All values below are estimates from a machine-learned model of what the named method would give, not calculations or measurements. Some random noise has been added.

Surrogate HSE06 predicts the binding energy (energy cost of separating the pair) for neutral defects for Re_{Ge}–Pd_{Ge} in α-Ge to be 0.2 eV.
What does surrogate r2SCAN give for the segregation energy (dopant energy at the best interface site minus that inside the semiconductor) of the TiAl/Si(001) heterointerface hosting the N interstitial (remark: an idealized interface)? -1.9 eV.
In surrogate r2SCAN+rVV10, the relaxed film-substrate work of separation associated with Ag(111) on N-terminated Ta2N(11-21) with 8.8 atoms of P per square nanometre between them (remark: this method has passed no lab check, and failed one on pairs that react) is 1.2 J/m².
Our surrogate HSE06 estimate of the binding energy (positive if they attract) (between neutral defects) for a complex of Si-site In and a Cr interstitial defect in zinc-blende SiGe (alloy with ordered site occupancy) is about 1.2 eV.
Surrogate HSE06 binding energy (positive if they attract) (between neutral defects) for Al on Ga's site next to S on N's site in wurtzite GaN (P63mc): 0.84 eV.
For Ba on Ge's site next to S on Ge's site in zinc-blende SiGe (F-43m, an ordered alloy), we find the surrogate HSE06 binding energy (positive if they attract) (between neutral defects) to be 2.6 eV.
For an extra Ti atom between lattice sites at the interface of ZrOs on Si(001) (remark: an idealized interface), the surrogate r2SCAN segregation energy (minimum dopant energy over interface sites minus its energy within the semiconductor) is -1.6 eV.
The predicted pair binding energy (neutral defects, energy cost of separating the pair) for a complex of a Sb dopant on an O site and a Cr dopant on a Sn site in rutile SnO2, using surrogate HSE06, is 2.1 eV.
For the segregation energy (energy change on moving the dopant from inside the semiconductor to its most stable interface site) of the Bi-on-Ge substitution at an interface site in the HfGe2 (C49)/Ge(001) stack (remark: an idealized interface), surrogate r2SCAN yields -1.3 eV.
We consider Na(110) on B-terminated MoB2(0001) with F at a coverage of 1/3 ML where the two meet (remark: this method has passed no lab check, and failed one on pairs that react), for which the surrogate r2SCAN+rVV10 work of separation after relaxation is 2.2 J/m².
Note on substitutional Te on the Si site at the interface of a-CaO on Si(001) (remark: an idealized interface; a learned potential made the glass): interface segregation energy (lowest-energy interface site minus semiconductor bulk site) with surrogate r2SCAN is -0.4 eV.
We report the surrogate HSE06 binding energy (positive if they attract) (between neutral defects) for a pair made of the Fe interstitial and the Zn interstitial in α-Ge as 1.43 eV.
The predicted interstitial binding energy (relative to the existing neutral cluster and a distant neutral interstitial, positive if bound) for α-germanium containing the Ta_i defect attached to a vacancy whose nearest neighbours include one As, using surrogate HSE06, is 3.4 eV.
Within surrogate r2SCAN, the dopant segregation energy for the BaSi6/Si(001) interface with Ga on a host lattice site (remark: an idealized interface) comes to -0.69 eV.
Surrogate r2SCAN minimum segregation energy (interface minus semiconductor interior, at the most favourable site) for Mn at an interstitial site at the interface between Yb (fcc) and Si(110) (remark: an idealized interface): -1.6 eV.
Surrogate r2SCAN+rVV10 predicts the film-substrate work of separation (including relaxation, with the impurity remaining on the surface where it is more stable) for an interface holding H impurities at 1.2e15 cm⁻² between Co(0001) and TaN-terminated Ta2N(-12-11) (remark: this method has passed no lab check, and failed one on pairs that react) to be about 3.0 J/m².
Note that the surrogate r2SCAN+rVV10 relaxed film-substrate work of separation for the Sb(0001)/B-terminated ZrB2(0001) boundary decorated with an amount of Cr equivalent to 2.00 ML (remark: this method has passed no lab check, and failed one on pairs that react) is 2.98 J/m².
Method: surrogate r2SCAN; property: relaxed film-substrate work of separation; structure: the Bi(0001)-on-baddeleyite-structured ZrO2(001) interface carrying an amount of F equivalent to 1.33 ML (remark: not checked against measurements); value: 1.1 J/m².
